ML-r2SCAN predicts that AuV on amorphous SiO2 (remark: a learned potential made the glass; this method failed a lab check) has an EWF of 4.36 eV.

ML-r2SCAN with HSE06's shift predicts that a-Se-S-Si (33 at.% S and 29 at.% Si, balance Se) (remark: a learned potential made the glass; this method failed a lab check) has an estimated Tauc bandgap E_g of 2.76 eV.

ML-r2SCAN+rVV10 predicts that amorphous Hf57Si37Sr6 oxynitride with 43% N (remark: a learned potential made the glass) has a formation energy relative to the pure elements of -2.54 eV per atom.

ML-r2SCAN predicts that VO(SbO₄) (space group C2, #5) (temperature: 300) has a mean κ_lat at room temperature with no phonon–isotope scattering (r2SCAN phonon BTE) of 4.3 W m-1 K-1.